Estimated by a model fitted to DFT

1. hexagonal La2O3 (P-3m1), C on La's site next to interstitial Li: ML-estimated HSE06 binding energy (positive if they attract) (C_La(-5) + Li_i(0) → C_La–Li_i(-5)) 1.82 eV
2. wurtzite BeO (P63mc), interstitial F next to interstitial vanadium (V, which isn't a vacancy): estimated HSE06 binding energy (positive if they attract) (F_i(-1) + vanadium_i(+3) → F_i–vanadium_i(+2)) 3.07 eV
3. hexagonal gallium nitride, Y–vacancy complex (Y(Ga)–V(Ga)): surrogate HSE06 binding energy (positive if they attract) (Y_Ga(0) + v_Ga(-2) → Y_Ga–v_Ga(-2)) 0.55 eV
4. θ-Al2O3 (C2/m), B on Al's site next to interstitial Co: ML-HSE06 binding energy (positive if they attract) (B_Al(0) + Co_i(+2) → B_Al–Co_i(+2)) 0.73 eV
5. β-silicon nitride, O–Te complex (O(N)–Te(N)): ML-HSE06 binding energy (positive if they attract) (between neutral defects) 2.64 eV
6. cubic yttria (Ia-3, no. 206), Ge–Mg complex (Ge(Y)–Mg(Y)): ML-HSE06 binding energy (positive if they attract) (Ge_Y(-3) + Mg_Y(-1) → Ge_Y–Mg_Y(-4)) -0.52 eV
7. zinc-blende gallium phosphide, La–Zn complex (La(Ga)–Zn(Ga)): estimated HSE06 binding energy (positive if they attract) (between neutral defects) 0.2 eV
8. β-gallium(III) oxide (C2/m, no. 12), vacancy–Cr complex (V(Ga)–Cr(i)): ML-HSE06 binding energy (positive if they attract) (between neutral defects) 7.54 eV
9. 4H-silicon carbide (P6_3mc, no. 186), F–Mn complex (F(C)–Mn(i)): ML-estimated HSE06 binding energy (positive if they attract) (F_C(-1) + Mn_i(0) → F_C–Mn_i(-1)) 2.6 eV
10. α-quartz germania, Sn–N complex (Sn(Ge)–N(i)): surrogate HSE06 binding energy (positive if they attract) (Sn_Ge(0) + N_i(+2) → Sn_Ge–N_i(+2)) 0.2 eV
11. zinc-blende indium phosphide (F-43m, no. 216), As–F complex (As(In)–F(P)): ML-HSE06 binding energy (positive if they attract) (As_In(0) + F_P(+2) → As_In–F_P(+2)) 1.52 eV
12. monoclinic ZrO2 (P21/c), La on Zr's site next to interstitial O: ML-estimated HSE06 binding energy (positive if they attract) (Fermi level at the host's own trapped hole's level) 0.66 eV